# Values estimated by a neural network for materials that may not exist

ML-DFT (r2SCAN) run on elpasolite InNaK2F6 finished: universal anisotropy index = 0.65
ML-r²SCAN+rVV10 run on CsV8Pd2Ca8 in P4/m finished: states at Fermi level = 0.68 per eV per atom